Estimated by a model fitted to DFT

We ran surrogate r²SCAN+rVV10 on Rh(110) with a NdPt2(110) overlayer and found that its work of separation per unit area is 4.25 J/m2. When a film of Ni(001) on MnP-type NiGe(111) is calculated with surrogate r²SCAN+rVV10 (remark: this method has passed no lab check, and failed one on pairs that react), the interface separation energy is 3.68 J/m2. When BaHBr(001) with a Ta5B6(010) overlayer is calculated with surrogate r²SCAN+rVV10 (remark: this method failed a lab check: work of separation), the work of separation per unit area is 0.63 J/m2. We ran surrogate r²SCAN+rVV10 on PtP2(100) with a ZrSi2(010) overlayer (remark: this method failed a lab check: work of separation) and found that its work of separation per unit area is 3.29 J/m2. When HfRu(100) with a NiSi(001) overlayer is calculated with surrogate r²SCAN+rVV10, the work of separation per unit area is 4.4 J/m2. When Fm-3m KI(100) on P4/nmm LaCuOS(001) is calculated with surrogate r²SCAN+rVV10, the work of separation per unit area is 0.52 J/m2. We ran surrogate r²SCAN+rVV10 on IrGe(001) with a LaZn(110) overlayer and found that its work of separation per unit area is 2.86 J/m2. When a film of Y(0001) on niobium monoxide-type NbO(110) is calculated with surrogate r²SCAN+rVV10 (remark: this method has passed no lab check, and failed one on pairs that react), the interface separation energy is 3.29 J/m2. We ran surrogate r²SCAN+rVV10 on Cu(100) with an YPd3(111) overlayer and found that its work of separation per unit area is 3.29 J/m2. We ran surrogate r²SCAN+rVV10 on NiS(11-20) with a TmIn3(100) overlayer and found that its work of separation per unit area is 2.19 J/m2. We ran surrogate r²SCAN+rVV10 on I4/mmm ZrAl3(001) on R-3m CaCN2(01-12) (remark: this method failed a lab check: work of separation) and found that its work of separation per unit area is 0.59 J/m2. We ran surrogate r²SCAN+rVV10 on a film of Cu(001) on rock salt-type TiC(001) (remark: this method has passed no lab check, and failed one on pairs that react) and found that its interface separation energy is 2.43 J/m2. We ran surrogate r²SCAN+rVV10 on Im-3m Nb(110) on P-62m CaAgAs(10-10) (remark: this method failed a lab check: work of separation) and found that its work of separation per unit area is 2.82 J/m2. We ran surrogate r²SCAN+rVV10 on P63/mmc Hf2S(10-10) on Pm-3m RbCaF3(100) (remark: this method failed a lab check: work of separation) and found that its work of separation per unit area is 0.64 J/m2. When Pnma ZrPtGe(001) on P4/nmm AgLaOS(001) is calculated with surrogate r²SCAN+rVV10 (remark: this method failed a lab check: work of separation), the work of separation per unit area is 2.02 J/m2. When Fd-3m NdPt2(100) on P6/mmm LaGa2(0001) is calculated with surrogate r²SCAN+rVV10, the work of separation per unit area is 2.97 J/m2.